Wherever a method is named below, the value is a machine-learned estimate of what it would give, not a calculation or measurement. Some random noise has been added.

System: an extra carbon atom between lattice sites at the interface of Ir (fcc) on Ge (001) (remark: an idealized interface); functional: ML-predicted DFT (r2SCAN); segregation energy per atom (most stable interface position minus a position inside the semiconductor): -2.4 eV.
Density functional theory with ML-predicted hybrid DFT (HSE06) puts the binding energy of the complex (neutral pair from neutral constituents, energy released on pairing) for Fe on Si's site next to Ru on Si's site in diamond cubic Si (Fd-3m) at 1.0 eV.
The table lists the ML-predicted hybrid DFT (HSE06) complex binding energy for neutral defects (positive = bound) for the Mo_i–Zn_Si pair in diamond cubic Si as 2.3 eV.
As for a complex of magnesium at the silicon position and tin at the silicon position in zinc-blende Si0.5Ge0.5 (long-range-ordered alloy), the binding energy (positive if they attract) (between neutral defects) with ML-predicted hybrid DFT (HSE06) comes out at 0.09 eV.
The entry for a defect pair of indium at a substitutional site and a tungsten interstitial in diamond-cubic Ge (Fd3̄m) records the ML-predicted hybrid DFT (HSE06) E_bind (neutral defects, positive = bound) as 1.43 eV.
For NiAl (110)/fluorite-structured ThO2 (111) with fluorine impurities at 1.4e15 cm⁻² between film and substrate (remark: this method failed a lab check: a work of adhesion's change between two substrates), ML-predicted r2SCAN+rVV10 gives the relaxed work of separation (impurity left on the energetically preferred surface) as about 1.0 J m⁻².
With exchange and correlation described by ML-predicted hybrid DFT (HSE06), the cumulative binding energy for the dopant-decorated vacancy B3CV in diamond-cubic Ge (remark: all defects neutral) is 0.5 eV.
Estimated segregation energy (minimum dopant energy over interface sites minus its energy within the semiconductor) for a single oxygen interstitial at an interface site in the OsO2/SiGe (001) stack (remark: an idealized interface) (ML-predicted DFT (r2SCAN)): -1.4 eV.
The table lists the ML-predicted hybrid DFT (HSE06) interstitial-to-cluster binding energy for interstitial tungsten held at a single S3V defect in diamond cubic Si (Fd-3m) (remark: all defects neutral) as about 1.6 eV.
For the binding energy E_b for neutral pair from neutral constituents (isolated defects minus complex) of the (O_{Ge}–Ru_{i}) defect complex in zinc-blende SiGe (long-range-ordered alloy), ML-predicted hybrid DFT (HSE06) yields about 2.20 eV.
In ML-predicted DFT (r2SCAN), the bulk-to-interface segregation energy associated with substitutional sulfur at the plane of contact between LaZn5 (relaxed from COD 2233312) and Ge (001) (remark: an idealized interface) is about -3.84 eV.
